Surrogate-model predictions

Compound & Theory & Remark & Work of separation [J/m²] \\
\hline
cubic Pt (100)/cubic NiO (100) & estimated r²SCAN+rVV10 & this method failed a lab check: work of separation & 1.58 \\
orthorhombic TiSi (001)/TiO$_2$ (101) (I4$_1$/amd) & estimated r²SCAN+rVV10 & this method failed a lab check: work of separation & 1.07 \\
monoclinic CuAl (11$\bar{2}$)/monoclinic BaBiO$_3$ (111) & estimated r²SCAN+rVV10 & this method failed a lab check: work of separation & 2.84 \\
tetragonal GdVO$_4$ (100)/trigonal BiPO$_4$ (10$\bar{1}$0) & estimated r²SCAN+rVV10 & - & 1.35 \\
Cmcm BaPd(010) on I-42d CuAlS2(101) & estimated r²SCAN+rVV10 & this method failed a lab check: work of separation & 1.25 \\
cubic MgCu$_2$ (100)/cubic HoAuSn (110) & estimated r²SCAN+rVV10 & this method failed a lab check: work of separation & 2.27 \\
hexagonal YSi$_2$ (10$\bar{1}$0)/cubic ScNiBi (110) & estimated r²SCAN+rVV10 & this method failed a lab check: work of separation & 1.81 \\
cubic NiAl (110)/cubic ZrRh$_3$ (111) & estimated r²SCAN+rVV10 & - & 4.01 \\
hexagonal WC (10$\bar{1}$0)/tetragonal TiGa$_3$ (001) & estimated r²SCAN+rVV10 & - & 3.98 \\
hexagonal TiB$_2$ (0001)/tetragonal Ba$_2$TiSi$_2$O$_8$ (110) & estimated r²SCAN+rVV10 & this method failed a lab check: work of separation & 2.63 \\
hexagonal Ti$_2$AlN (0001)/cubic Sr$_3$SnO (100) & estimated r²SCAN+rVV10 & - & 2.09 \\
cubic RbF (100)/tetragonal ZnAl$_2$Se$_4$ (100) & estimated r²SCAN+rVV10 & - & 0.17 \\
P63/mmc WS2(0001) on P63/mmc BaAgSb(0001) & estimated r²SCAN+rVV10 & - & 0.47 \\
hexagonal Ru (10$\bar{1}$0)/hexagonal LaSeF (10$\bar{1}$2) & estimated r²SCAN+rVV10 & this method failed a lab check: work of separation & 2.01 \\
trigonal AgScSe$_2$ (10$\bar{1}$2)/orthorhombic Ca$_2$Ge (001) & estimated r²SCAN+rVV10 & - & 1.22 \\
CuPd (110) on zircon-type ZrSiO$_4$ (101) & estimated r²SCAN+rVV10 & this method failed a lab check: a work of adhesion's change between two substrates & 1.3 \\
4H SiC (10$\bar{1}$0)/cubic NaI (100) & estimated r²SCAN+rVV10 & - & 0.46 \\
orthorhombic CaPtO$_3$ (010)/rhombohedral Ca$_2$PI (0001) & estimated r²SCAN+rVV10 & - & 1.83 \\
tetragonal TaBO$_4$ (110)/orthorhombic GeSe (100) & estimated r²SCAN+rVV10 & - & 0.2 \\
hexagonal BeO (11$\bar{2}$0)/rhombohedral Ca$_2$Pt$_3$O$_8$ (0001) & estimated r²SCAN+rVV10 & - & 0.52 \\
Co (0001) on calcite-type MgCO$_3$ (10$\bar{1}$4) & estimated r²SCAN+rVV10 & this method failed a lab check: a work of adhesion's change between two substrates & 0.52 \\
Fm-3m TiC(100) on Fm-3m KCl(100) & estimated r²SCAN+rVV10 & this method failed a lab check: work of separation & 0.34 \\
cubic Ni$_3$Si (111)/rhombohedral InF$_3$ (0001) & estimated r²SCAN+rVV10 & this method failed a lab check: work of separation & 0.9 \\
trigonal HfS$_2$ (0001)/tetragonal Li$_2$CN$_2$ (101) & estimated r²SCAN+rVV10 & - & 0.38 \\
tetragonal TaO$_2$ (110)/cubic Cs$_2$TeCl$_6$ (110) & estimated r²SCAN+rVV10 & this method failed a lab check: work of separation & 0.61 \\
orthorhombic TiSi (001)/cubic ScS (100) & estimated r²SCAN+rVV10 & - & 1.36 \\
Sr (001) on Mo-ended A15-type Mo$_3$Si (001) & estimated r²SCAN+rVV10 & this method has passed no lab check, and failed one on pairs that react & 1.75 \\
monoclinic NbSb$_2$ (001)/orthorhombic Nb$_3$B$_4$ (001) & estimated r²SCAN+rVV10 & - & 4.01 \\
W (111) (Im$\bar{3}$m)/cubic Co$_2$MnAl (111) & estimated r²SCAN+rVV10 & - & 5.74 \\
P6/mmm La10Si8O3(10-10) on Im-3m Na(110) & estimated r²SCAN+rVV10 & - & 0.91 \\
tetragonal ZrAl$_3$ (001)/cubic NdZn (110) & estimated r²SCAN+rVV10 & - & 2.34 \\
P21/m Ta2Se3(10-1) on F-43m NbRuSb(110) & estimated r²SCAN+rVV10 & this method failed a lab check: work of separation & 1.09 \\